Approximate values: calculated results with some random noise added.

Entry for Mo incorporated on the W sublattice complexed with N incorporated on the Se sublattice in 2H-tungsten diselenide (P6₃/mmc, no. 194): approximate r2SCAN meta-GGA binding energy Eb for Mo(W)× + N(Se)′ -> (Mo(W)–N(Se))′ (positive if bound) = about -0.25 eV.
In the case of Sr incorporated on the Hf sublattice complexed with Ti incorporated on the Hf sublattice in ordered Hf₀.₅Zr₀.₅O₂ (Pc, no. 7, ordered arrangement of the alloy atoms) (remark: the host may rearrange around Sr_Hf–Ti_Hf(+1); a lower state of Sr_Hf–Ti_Hf(+1) may be missing; the host may rearrange around Sr_Hf(+2); the host may rearrange around Ti_Hf(+2)), the binding energy Eb for Fermi level at the host's own trapped hole's level (positive if bound) from approximate HSE06 hybrid DFT is about 0.1 eV.
The approximate HSE06 hybrid DFT functional places the metastable (2+/+) level relative to the valence band maximum for Ga incorporated on the Sn sublattice complexed with Ga incorporated on the Sn sublattice in alpha-tin monoxide (P4/nmm, no. 129) at about 0.61 eV.
Estimated VBM of Al₀.₁₂₅Ga₀.₈₇₅P relative to Al₀.₂₅Ga₀.₇₅As for an AlₓGa₁₋ₓP (x = 0.125)/AlₓGa₁₋ₓAs (x = 0.25) heterostructure on a (001) AlP substrate (approximate HSE06+SOC): about -0.6 eV.
Applied to F-43m AlP(110) on Cmcm Sr3Sn2O7(100), approximate r2SCAN+rVV10 gives the separation work as 0.47 J/m^2.
The approximate r2SCAN with HSE06 band edges value of the n-type Schottky barrier height for the CoSi/Si(111) metal-semiconductor junction, with segregated Pd (remark: this method failed its lab check) is 0.66 eV.
With the approximate HSE06 hybrid DFT functional, the max. ETS over solute jumps for migration of the S(O)–v(O) pair in La₂O₃ (lanthanum oxide) (P3̄m1, no. 164, hexagonal, q = 0) (remark: At the highest saddle the closed shell isn't the lowest electronic state; In r2SCAN a state with 2 unpaired electrons is lower at the lowest form or the saddle, and no path was calculated in it) works out to about 3.33 eV.
Approximate HSE06 hybrid DFT binding energy Eb for Be(Si)′ + Oᵢ• -> (Be(Si)–Oᵢ)× (positive if bound) for Be incorporated on the Si sublattice complexed with the O interstitial in 4H-silicon carbide (P6₃mc, no. 186) (remark: Be_Si–O_i can rearrange into a lower defect): 2.8 eV.
